{"compound": "Mg6Cd3Tl", "space_group": "No. 11", "method": "ML-r2SCAN", "plasma frequency ωp [eV]": 5.38}
{"compound": "HfTeS", "space_group": "Aem2", "method": "ML-r²SCAN+rVV10", "plasma frequency ωp [eV]": 0.56}
{"compound": "CaAl4", "space_group": "No. 139", "method": "ML-r²SCAN, from the Fermi surface", "direction-averaged plasma frequency [eV]": 4.73}
{"compound": "La5ZnCo4Ag3", "space_group": "No. 115", "method": "ML-r2SCAN", "plasma frequency ωp [eV]": 2.03}
{"compound": "Y3Mg3Pd2Cu", "space_group": "No. 189", "method": "ML-r2SCAN", "plasma frequency ωp [eV]": 3.71}
{"compound": "Y3Ru2Pd", "space_group": "No. 123", "method": "ML-r2SCAN", "plasma frequency ωp [eV]": 4.91}
{"compound": "Mn2FeRh4Sb", "space_group": "Pmmn", "method": "ML-r2SCAN", "plasma frequency ωp [eV]": 3.54}
{"compound": "Ti2RhAs", "space_group": "No. 25", "method": "ML-r2SCAN", "plasma frequency ωp [eV]": 3.15}